ML-r2SCAN+U gives a neutral O vacancy in Mg1 O8 V3 in #11 (O-rich regime) an E_f of 2.55 eV. ML-r²SCAN gives a neutral N vacancy in B1 Br1 N2 Sr2 in #62 (N-rich regime) an E_f of 3.95 eV.